The (010) facet of Y2CuGe4O12 in #2 (from the bulk band edges) was studied in ML-HSE06 hybrid DFT, where its ionization potential equals 8.77 eV.